{"formula": "AlCrSr2", "sg": "R3m, rhombohedral", "xc": "ML-DFT-LDA", "modulus of elasticity in shear [GPa]": 11}
{"formula": "Ba0.5Sr0.5TiO3/LaGa0.75In0.25O3 interface on a (001) KNbO3 substrate", "xc": "an ML model of a dielectric-dependent hybrid with spin–orbit coupling", "remark": "this method failed a lab check", "conduction-band offset (LaGa0.75In0.25O3 minus Ba0.5Sr0.5TiO3) [eV]": 1.9}
{"formula": "RhZn3VMnZr4", "sg": "P4/mmm, tetragonal", "xc": "ML-r²SCAN", "predicted energy band gap [eV]": 0.0}
{"formula": "Co2AsO7P", "sg": "Cm, monoclinic", "xc": "ML-r2SCAN+U and HSE06", "static dielectric constant ε0": 8}
{"formula": "ZnSe/GaAs0.4375P0.5625 interface on a (110) Ge substrate", "xc": "ML-HSE06 with spin–orbit coupling", "remark": "this method failed a lab check", "valence-band offset (ZnSe minus GaAs0.4375P0.5625) [eV]": -0.8}
{"formula": "Bi7YGe6O24", "sg": "R3, rhombohedral", "case": "neutral Ge vacancy (V_Ge), μ_Ge at the Ge-rich limit", "xc": "ML-r²SCAN", "formation enthalpy [eV]": 7.7}
{"formula": "bilayer GaSiTe3", "xc": "ML-r2SCAN+rVV10", "remark": "this method failed a lab check", "work of separation [J m-2]": 0.27}
{"formula": "YSF(0001) on a LiZnP(110) substrate", "xc": "ML-r2SCAN+rVV10", "remark": "this method failed a lab check", "work of separation [J m-2]": 0.8}
{"formula": "Au5Pd", "sg": "Cmmm, orthorhombic", "xc": "ML-r²SCAN", "plasma energy [eV]": 7.2}
{"formula": "Mg3RhGe", "sg": "R3m, rhombohedral", "xc": "ML-r²SCAN", "predicted energy band gap [eV]": 0.0}
{"formula": "Ca3FeSc4", "sg": "P4/mmm, tetragonal", "xc": "ML-r²SCAN", "modulus of elasticity in shear [GPa]": 18}
{"formula": "Cr3Nb/a-SiO2", "xc": "ML-r²SCAN", "remark": "a learned potential made the glass; this method failed a lab check", "effective work function [eV]": 3.9}
{"formula": "WTl4O5", "sg": "I4, tetragonal", "xc": "ML-HSE", "predicted energy band gap [eV]": 2.5}
{"formula": "ML α-In2Se3 (tetrahedral In down)/Ga(010) interface", "xc": "ML-r2SCAN+rVV10 with HSE06 band edges", "remark": "this method failed a lab check", "Schottky barrier to the conduction band [eV]": 0.3}
{"formula": "V2C", "sg": "Fd-3m, cubic", "case": "neutral vanadium vacancy (Vac_V), μ_V at the V-rich limit", "xc": "ML-r²SCAN", "formation enthalpy [eV]": 4.6}
{"formula": "In0.375Al0.625N/In0.25Ga0.75N interface on a (10−10) GaN substrate", "xc": "ML-HSE06 with spin–orbit coupling", "remark": "this method failed a lab check", "conduction-band offset (In0.25Ga0.75N minus In0.375Al0.625N) [eV]": -0.3}
{"formula": "Al3ErC3", "sg": "P6_3/mmc, hexagonal", "case": "(0001) facet", "xc": "ML-r²SCAN", "specific surface energy [J m-2]": 2.1}
{"formula": "Sr5C2N6", "sg": "C2/m, monoclinic", "case": "(001) facet", "xc": "ML-r²SCAN", "ionization potential (IP) [eV]": 2.4}
{"formula": "Ti2Al2BaO8", "sg": "P-3, trigonal", "case": "Al on the Ti site (Al_Ti)", "xc": "ML-HSE", "remark": "further charges may be stable", "trap level Et − Ev (+1/0) [eV]": 0.6}
{"formula": "Pb(111) on LaScO3(001) (orthorhombic perovskite structure)", "xc": "ML-r2SCAN+rVV10", "remark": "this method failed a lab check", "work of separation [J m-2]": 0.6}
{"formula": "AuMn3TlTe4", "sg": "Ima2, orthorhombic", "case": "(110) facet", "xc": "ML-r2SCAN+rVV10", "specific surface energy [J m-2]": 0.3}
{"formula": "KInMgTe3", "sg": "P21/m", "xc": "ML-r2SCAN+rVV10", "formation energy from the elements [eV atom⁻¹]": -0.9}
{"formula": "Ti2O(01-11) on a GaAs(110) substrate", "xc": "ML-r2SCAN+rVV10", "remark": "this method failed a lab check", "work of separation [J m-2]": 1.9}
{"formula": "BeSr30Ba7O38", "sg": "P6_3, hexagonal", "case": "O diffusion via vacancies, ion charge: -2, path: the easiest", "xc": "ML-r2SCAN on a learned potential's paths", "migration energy ΔEm [eV]": 1.4}